# Predictions of a model fitted to DFT for possibly hypothetical materials

Formula	Method	Remark	Work of separation [J/m²]
Pnma HfSi(210) on I-42d MgSnSb2(110)	ML-r²SCAN+rVV10	this method failed a lab check	1.32
Fm-3m BaSe(100)/I4/mcm Mo5Si3(101) stack, coincidence cell 2	ML-r²SCAN+rVV10	this method failed a lab check	1.29
Pca21 Bi2MoO6(100)/I41/a SrZnF4(001) stack	ML-r²SCAN+rVV10	this method failed a lab check	1.16
C2/m NbAs2(10-1)/I4/mcm SrS2(001) stack	ML-r²SCAN+rVV10	this method failed a lab check	1.07
P-421c Pd4S(001)/Fm-3m Al(111) stack, coincidence cell 4	ML-r²SCAN+rVV10	this method failed a lab check	4.52
P-4m2 Ga2AsP(100) [zincblende (110)]/F-43m CdSe(111)A stack	ML-r²SCAN+rVV10	this method failed a lab check	0.62
P-6m2 NbN(10-10)/R-3m Ge4As2Te7(0001) stack	ML-r²SCAN+rVV10	this method failed a lab check	0.40
Pm-3m Pd3Sn(111) on P21/m TaSe3(10-1)	ML-r²SCAN+rVV10	this method failed a lab check	0.88
P-4m2 InGaSb2(001) [zincblende (100)]/R-3m CdCN2(11-20) stack	ML-r²SCAN+rVV10	this method failed a lab check	0.69
I-42d MgGeP2(100)/P4/nmm CaHCl(001) stack	ML-r²SCAN+rVV10	this method failed a lab check	0.26
Pnna BiNbO4(010)/Im-3m Ta(100) stack	ML-r²SCAN+rVV10	this method failed a lab check	2.99
P-3m1 MgBe2N2(0001) on Pm-3m TmTl(110)	ML-r²SCAN+rVV10	this method failed a lab check	1.04
Fm-3m HoTe(100)/Pna21 MgSiN2(010) stack	ML-r²SCAN+rVV10	this method failed a lab check	1.15
I4/mcm SrS2(112)/I-4 Cu2ZnSnS4(100) stack, coincidence cell 2	ML-r²SCAN+rVV10	this method failed a lab check	0.92
Fm-3m YSb(100)/P21/c As2Se3(010) stack	ML-r²SCAN+rVV10	this method failed a lab check	0.44
Im-3m Cr(100)/Cmcm CaPtO3(001) stack	ML-r²SCAN+rVV10	this method failed a lab check	3.56